Properties predicted by machine learning for materials that may not exist (not simulated directly)

We ran ML-r2SCAN meta-GGA on ZnSn2B5O7F7 (P-1, #2) and found that its zero-point energy is 95 meV/atom.